These calculated values have been blurred a little, so none is exact

According to approximate HSE06, a nearest-neighbor pair of iron at a gallium site and an aluminum atom occupying a gallium site in β-Ga2O3 has a (0/-1) level measured from the valence band maximum of 4.23 eV.